{"compound": "Ge12.4W10.1Zn6.5Ga3.6O67.3 glass", "method": "ML-r2SCAN+rVV10", "remark": "a learned potential made the glass", "energy of formation ΔE_f [eV per atom]": -1.92}
{"compound": "DySCl", "space_group": "Pmmn", "method": "ML-r2SCAN and r2SCAN+rVV10", "static relative permittivity": 9.6}